Throughout this document, values are a machine-learned model's estimates of what the named functional would produce, not calculations or measurements. Some random noise has been added.

Here the complex binding energy (neutral pair from neutral constituents, energy released on pairing) for a Bi–W defect pair (Bi(Si)–W(Si)) in diamond cubic Si is given by ML-predicted HSE06 as 1.9 eV.
For reference, the ML-predicted HSE06 binding energy Eb for neutral pair from neutral constituents (positive = bound) for the (H_Si–Sb_Ge) defect complex in zinc-blende Si0.5Ge0.5 (an ordered alloy) is about 1.8 eV.
The binding energy (positive if they attract) (between neutral defects) obtained with ML-predicted HSE06 for Hf on Ge's site next to interstitial Zn in diamond-cubic Ge (Fd-3m) is 0.98 eV.
This section concerns Ba on Si's site next to F on Si's site in zinc-blende SiGe (F-43m, an ordered alloy), whose binding energy for neutral defects (energy cost of separating the pair) in ML-predicted HSE06 is 3.08 eV.
For a S–In defect pair (S_{Si}–In_{Ge}) in zinc-blende Si₀.₅Ge₀.₅ (F-43m, no. 216, ordered alloy structure), ML-predicted HSE06 gives the association energy (> 0 is attractive) for neutral defects as about 2.22 eV.
For reference, the ML-predicted HSE06 neutral-interstitial binding energy for the defect in silicon-I made by adding one Au atom in an interstitial position to a complex of one vacancy and three Se on adjoining lattice sites is 3.14 eV.
What does ML-predicted HSE06 give for the pair binding energy (neutral defects, positive means attraction) of the Ta-Zn pair (Ta<sub>i</sub>–Zn<sub>i</sub>) in diamond cubic elemental silicon? 0.74 eV.
Within ML-predicted HSE06, the binding energy (positive if they attract) (between neutral defects) for the Hf_Ge–Mn_Si pair in zinc-blende SiGe (ordered alloy structure) comes to 1.5 eV.
In ML-predicted HSE06, the binding energy of the added interstitial associated with Ni at an interstitial site attached to a vacancy decorated with four P on adjacent substitutional sites in diamond cubic elemental silicon (#227) (remark: all defects neutral) is 2.9 eV.
